Estimates for ideal, clean interfaces

the orthorhombic HfSi2 (001)/orthorhombic K2S3 (010) interface was studied in ML-predicted r2SCAN+rVV10 (remark: this method failed a lab check: work of separation), where its W_sep equals 1.57 J m⁻².

the orthorhombic CaSnO3 (100)/tetragonal InGaP2 (100) [zincblende (110)] interface was studied in ML-predicted r2SCAN+rVV10, where its W_sep equals 1.38 J m⁻².

R-3m KLuS2(10-14) on P-4m2 InGaAs2(112) [zincblende (110)] was studied in ML-predicted r2SCAN+rVV10, where its W_sep equals 0.55 J m⁻².

the TaN (11-20) (P-6m2)/cubic CuBr (110) interface was studied in ML-predicted r2SCAN+rVV10 (remark: this method failed a lab check: work of separation), where its W_sep equals 1.75 J m⁻².